Mo9Se11(10-10) surface (P63/m) by ML-r2SCAN meta-GGA -> surface formation energy 0.26 J/m2
Ti8Nb3N3(1 1 0) surface (Pma2) by ML-r2SCAN meta-GGA -> surface formation energy 2.30 J/m2
BaSrAuSi3(1 1 1) surface (Fmmm) by ML-r2SCAN meta-GGA -> surface formation energy 0.75 J/m2
Ti3SbO(1 1 1) surface (Pm-3m) by ML-r2SCAN meta-GGA -> surface formation energy 0.95 J/m2
YRu2Pd2 (I4/mmm), (101) surface by ML-r2SCAN meta-GGA -> surface formation energy 1.85 J/m2
Ti2Ir3Sn2(11-20) surface (R3m) by ML-r2SCAN meta-GGA -> surface formation energy 1.63 J/m2
KLi4AlO4(1 0 0) surface (P21/c) by ML-r2SCAN meta-GGA -> surface formation energy 0.73 J/m2
ordered GeTe0.75Se0.25(20-25) surface (R3m) by ML-r2SCAN meta-GGA -> surface formation energy 0.25 J/m2
LaMn3N2(10-11) surface (P63/mmc) by ML-r2SCAN meta-GGA -> surface formation energy 1.24 J/m2
K2TaO2(NO4) (Pnma), (001) surface by ML-r2SCAN meta-GGA -> surface formation energy 0.25 J/m2
Hf4As3(4 1 1) surface (I-43d) by ML-r2SCAN meta-GGA -> surface formation energy 1.38 J/m2
ordered HfSe0.25S0.75(21-31) surface (P-6m2) by ML-r2SCAN meta-GGA -> surface formation energy 1.71 J/m2
Zr2Si (Fddd), (001) surface by ML-r2SCAN meta-GGA -> surface formation energy 2.14 J/m2
Pt4TeSe3 (P3m1), (0001) surface by ML-r2SCAN+rVV10 -> surface formation energy 0.29 J/m2
SrMn4P2(1 0 0) surface (Cmmm) by ML-r2SCAN meta-GGA -> surface formation energy 1.20 J/m2
Bi3ZnN(0 1 0) surface (Cmcm) by ML-r2SCAN+rVV10 -> surface formation energy 0.28 J/m2